C<sub>24</sub>H<sub>24</sub>N<sub>2</sub>O<sub>2</sub> (space group No. 2)
functional: ML-r2SCAN+rVV10
mean electron mass: 5.3 m_e

MgMn2SnO6 (space group P1)
functional: ML-r2SCAN+U
mean electron mass: 1.59 m_e

Mg<sub>4</sub>Sc<sub>3</sub>InSi<sub>3</sub>MoF<sub>24</sub> (space group No. 2)
functional: ML-r2SCAN+U
mean electron mass: 14.3 m_e

Y<sub>2</sub>CrSbO<sub>7</sub> (space group No. 74)
functional: ML-r2SCAN+U
mean electron mass: 0.72 m_e